* Al5Pd3Co (space group Pnma): ML-r2SCAN lowest plasmon 18.2 eV
* PrSbS4 (space group P2_1/c): ML-r²SCAN+rVV10 density 4.44 g/cm³
* Ir5NbHf6 (space group Cmmm): ML-r2SCAN least unscreened plasma energy over polarisations 3.70 eV
* N16H13LaF2O3 (space group P-1): ML-r²SCAN+rVV10 distance to the next valence band 0.015 eV